Values estimated by a neural network (not simulated directly)

ML-r2SCAN+U run on Mn4SeS3O12 (P-1, no. 2) finished: effective mass of holes = 9.9 m_0
ML-r2SCAN, averaged at 300 K, over all directions run on MgHgZn2O4 (C2, no. 5) finished: average hole effective mass = 1.93 m_0
ML-r2SCAN, averaged at 300 K, over all directions run on BaAc2H4O2 (I4/mmm, no. 139) finished: average hole effective mass = 0.60 m_0
ML-r2SCAN+rVV10 run on C6H14O5 (P21, no. 4) finished: effective mass of holes = 9.7 m_0
ML-r2SCAN run on Ba2SiGeS3O3 (P21/c, no. 14) finished: effective mass of holes = 3.4 m_0
ML-r2SCAN run on LaHfF7 (P21, no. 4) finished: effective mass of holes = 19.6 m_0
ML-r2SCAN+rVV10 run on K8S3Br2 (C2/m, no. 12) finished: effective mass of holes = 12.1 m_0
ML-r2SCAN run on B9Mo2N5O25 (P21, no. 4) finished: effective mass of holes = 17.9 m_0
ML-r2SCAN+U run on CoIrFe(PO4)3 (C2/c, no. 15) finished: effective mass of holes = 6.4 m_0
ML-r2SCAN+rVV10 run on Bi2SSeI2 (Pm, no. 6) finished: effective mass of holes = 1.42 m_0
ML-r2SCAN run on LiMgAsHN3 (Pbcn, no. 60) finished: effective mass of holes = 1.90 m_0
ML-r2SCAN run on NaLi3BeTl2F12 (R3, no. 146) finished: effective mass of holes = 15.5 m_0